Approximate values from a learned model (not simulated directly).

Q: What does ML-r2SCAN+rVV10 give for Y2ScInB4O12 (P-3m1, No. 164)?
A: The energy of formation is -3.12 eV per atom.

Q: What does ML-hybrid DFT (HSE06) give for a (100)-oriented surface of ErO(OLi) (P2_1/m, No. 11) (from the bulk band edges) (remark: 4f levels left out)?
A: The ionization potential is 5.99 eV.

Task: estimate the ML-DFT (r2SCAN) result for RhBi2 on ZnTe(110).
Answer: interface energy 0.65 J/m²

Q: What does ML-r2SCAN+rVV10 give for a-Co38Si27C35 (at.%, ρ = 2.085 g/cm³) (remark: a learned potential made the glass)?
A: The Young's modulus is 160 GPa.

Q: What does ML-hybrid DFT (HSE06) give for KAuPSe2S (C2/m)?
A: The predicted band gap is 1.92 eV.

Q: What does ML-r2SCAN+rVV10 give for a-Al0.55Si0.45O0.757N0.645 (remark: a learned potential made the glass)?
A: The formation energy is -2.16 eV/atom.

Q: What does ML-DFT (r2SCAN) give for the (116) surface of LaTcO5 (I41/amd) (from the bulk band edges)?
A: The ionization potential is 7.45 eV.

Task: estimate the ML-DD-r2SCANH result for YTeCl (P4/nmm, No. 129).
Answer: predicted band gap 1.32 eV

Task: estimate the ML-DFT (r2SCAN) result for Cs3Ce6Zn2Cu3SeS13 (Cmcm, No. 63).
Answer: static permittivity 14.5

Q: What does ML-DFT (r2SCAN) give for the Sn–4H-SiC(000-1) interface?
A: The interface energy is 1.61 J/m².

Task: estimate the ML-DFT (r2SCAN) result for Li2Ni3Ge3O4N4 (P2221) (temperature: 300).
Answer: mean lattice thermal conductivity with one isotope of each element at 300 K by the Boltzmann equation in r2SCAN 16.6 W/(m K)

Task: estimate the ML-DFT (r2SCAN) result for Cu3TaS4 (P-43m) (remark: without LO-TO splitting).
Answer: top optical phonon 421 cm⁻¹